Estimates from a network trained on simulations for real and hypothetical materials:

crystal; symmetry; case; functional; remark; result
FeGa3(111) on an AgYTe2(001) substrate, lattice match 2; -; -; ML-r2SCAN+rVV10; -; shortest distance across 2.56 Å
MgMoC4N4; P42/mcm, No. 132; -; ML-r2SCAN shifted to the HSE06 gap; -; refractive index at 589 nm (across c) 1.97
ZnSe2(100) on a Li2O(111) substrate; -; -; ML-r2SCAN+rVV10; -; interface dipole 0.64 eV
junction between GaP0.125As0.875 and GaP0.3125As0.6875 (substrate: Ge(110)); -; -; ML-HSE06+SOC; -; predicted first layer's gap 1.39 eV
GeO4Se; Pnma, No. 62; -; ML-r2SCAN shifted to the HSE06 gap; -; birefringence at long wavelengths 0.101
Ga4CdSb4S; R3m, No. 160; T/K = 300; ML-r2SCAN+rVV10; -; tunnelling percent of conductivity 0.7
potassium tetrafluoridobromate(III) (KBrF4); Immm, No. 71; -; ML-DFT (r2SCAN); -; distance to the next valence band 0.381 eV
Cs4Ge9; P21/m; -; ML-r2SCAN shifted to the HSE06 gap; -; onset of direct absorption at 1 per μm 1.89 eV
phosphoryl trifluoride (POF3); P1, No. 1; -; ML-r2SCAN+rVV10 and r2SCAN; -; largest thickness coupling k2 3.63 %
Au4CuPd4; I4/mmm, No. 139; -; ML-DFT (r2SCAN); -; lowest plasma frequency 6.07 eV
Sn3Ag2Y2S7; P-421c, No. 114; neutral sulfur vacancy, S-rich regime; ML-DFT (r2SCAN); -; unrelaxed formation energy 2.92 eV
Ca2Ge(001) on a Ge(100) substrate; -; -; ML-r2SCAN+rVV10; -; shortest distance across 2.52 Å
ZnAg11Y; C2/m, No. 12; -; ML-DFT (r2SCAN); -; interband ε2 (0.5 eV) 124
InCaF5; C2/c, No. 15; substitutional silver on the calcium site, Δμ at the growth limit of lowest defect ΔHf; ML-r2SCAN with HSE06 band edges; further charges may be stable; formation energy with Fermi level at valence band top (charge 0) 0.53 eV
NaIn3As2Pd2S4; Fdd2, No. 43; T/K = 300; ML-DFT (r2SCAN); -; four phonon percent of heat carrying phonons scattering 14.4